ML-r2SCAN+rVV10 gives monoclinic C₁₂H₁₈N₂Se₂ (No. 14) a hole effective mass mh* of 5.0 m0.
ML-r²SCAN predicts that monoclinic RbScC₂O₆ (No. 15) has a hole effective mass mh* of 4.3 m0.
ML-r²SCAN gives monoclinic CsSe₂IO₈ (No. 12) a hole effective mass mh* of 5.9 m0.
ML-r2SCAN+U gives rhombohedral NiCo₄O₆ (No. 167) a hole effective mass mh* of 4.8 m0.
an ML model of a calculation of effective masses (r2SCAN on HSE06's structure, without spin-orbit coupling) gives orthorhombic SnGa₂Sc₂Ba₇N₁₀ (No. 57) a direction-averaged hole mass of 2.69 m0.
ML-r2SCAN+U predicts that cubic Ga₂Hg₂SF₆ (No. 227) has a hole effective mass mh* of 2.39 m0.
ML-r2SCAN+rVV10 gives monoclinic Se₆H₄KNO₃ (No. 14) a hole effective mass mh* of 3.5 m0.
ML-r2SCAN+rVV10 predicts that monoclinic C₁₃H₁₃GeOS (No. 4) has a hole effective mass mh* of 7.2 m0.
ML-r2SCAN+U predicts that monoclinic Mo₃Fe₃CsS₂O₂₀ (No. 9) has a hole effective mass mh* of 14.0 m0.
ML-r²SCAN predicts that orthorhombic Mg₆K₅Cs₄H₂₁ (No. 19) has a hole effective mass mh* of 2.40 m0.
ML-r2SCAN+U gives monoclinic Al₇RhBi₄O₁₈ (No. 3) a hole effective mass mh* of 5.7 m0.
ML-r2SCAN+rVV10 gives monoclinic Be₄Mg₂As₂PN₉ (No. 5) a hole effective mass mh* of 1.20 m0.
ML-r²SCAN gives monoclinic Mo₃TcMg₂Cs₃O₁₆ (No. 15) a hole effective mass mh* of 17.9 m0.
ML-r2SCAN+rVV10 predicts that tetragonal CuAg₃I₄ (No. 121) has a hole effective mass mh* of 1.09 m0.
ML-r2SCAN+rVV10 gives rhombohedral Be₂SiS₄ (No. 146) a hole effective mass mh* of 1.07 m0.
ML-r²SCAN gives orthorhombic CoBaH₅ (No. 33) a hole effective mass mh* of 20.9 m0.